Estimates for ideal, clean interfaces

Pnma SrHfO3(010) on Fm-3m GeTe(100); ML-r2SCAN+rVV10; work of separation 0.99 J/m²
film of KBrO3(11-20) (R3m) on Au2O3(010) (Fdd2); ML-r2SCAN+rVV10; work of separation 1.18 J/m²